Neural-network predictions for materials that may not exist

| Crystal | Space group | Method | Unscreened plasma frequency [eV] |
|---|---|---|---|
| Mn2Ir3Al | Cmmm | ML-r2SCAN | 3.36 |